formula & space group & case & functional & result \\
\hline
AlNiSnTe & P21/c & - & ML-r2SCAN+rVV10 & DOS at E$_{F}$ 0.287 per eV per atom \\
TiHf$_{5}$N$_{6}$ & C2/m & - & ML-r²SCAN & ε$_{2}$^inter(1.25 eV) 6.3 \\
Zn$_{2}$Cu$_{4}$NiAu & P3m1 & - & ML-r²SCAN & reflectance at a wavelength of 450 nm 59.9 % \\
MnZr$_{6}$As$_{2}$ & P-62m & - & ML-r²SCAN & ε$_{2}$^inter(1 eV) 40.2 \\
V$_{3}$B$_{19}$C$_{16}$ & P-3m1 & - & ML-r²SCAN & mass density 3.16 g/cm³ \\
Pt$_{2}$ReYB$_{2}$ & R-3m & - & ML-r²SCAN & density of states at the Fermi energy 0.415 per eV per atom \\
GaIrNiNb & I-4m2 & - & ML-r²SCAN & net magnetic moment μ 0.183 μB/atom \\
Pd$_{3}$IrSn$_{4}$Ni$_{12}$Sr$_{2}$ & Cmcm & - & ML-r²SCAN & hyperbolic bandwidth 0.000 eV \\
PtMnSb$_{6}$ & C2/m & - & ML-r²SCAN & largest site-resolved magnetic moment 3.34 Bohr magnetons \\
Mn$_{4}$NbPa$_{3}$ & Pmmm & - & ML-r²SCAN & mean sound speed 2.20 km s⁻¹ \\
Ba3AlS4Br & Pnma & at 300 K & ML-r2SCAN+rVV10 & ρc_v 1.36 MJ/(m³ K) \\
Ag$_{2}$Pd$_{6}$B & Fm-3m & - & ML-r²SCAN & B/G 3.77 \\